We used a machine-learned model to estimate what the named method would give for every value below; these are not calculations or measurements. Some random noise has been added.

Surrogate HSE06 predicts the vacancy-dopant cluster binding energy (amount by which the neutral cluster lies below all its isolated neutral parts) for a single Mg2In2V defect in α-Ge to be 4.4 eV.
Using surrogate HSE06, we find that the stepwise interstitial binding energy for a vacancy decorated with three B on adjacent substitutional sites in germanium (Ge) after capturing the Nb interstitial (remark: all defects neutral) is 5.08 eV.
Our surrogate HSE06 estimate of the interstitial-to-cluster binding energy for the Ta_i defect added to the vacancy-centred Ga3V cluster in diamond-cubic Ge (Fd-3m) (remark: all defects neutral) is 2.8 eV.
The binding energy of the complex (neutral pair from neutral constituents, > 0 is attractive) for the lithium–lithium complex (Li_{Si}–Li_{i}) in zinc-blende Si0.5Ge0.5 (atomically ordered alloy), according to surrogate HSE06, is 1.6 eV.
Method: surrogate HSE06; property: capture energy (drop in energy on adding one neutral interstitial to the neutral cluster); structure: the complex formed when interstitial Mo joins a cluster of four Bi substituted next to a vacancy in diamond-cubic Ge (Fd-3m); value: 0.6 eV.
For a system consisting of the Ba<sub>Ge</sub>–Ru<sub>Ge</sub> pair in zinc-blende SiGe (No. 216, ordered alloy phase), the surrogate HSE06 binding energy (positive if they attract) (between neutral defects) is about 1.1 eV.
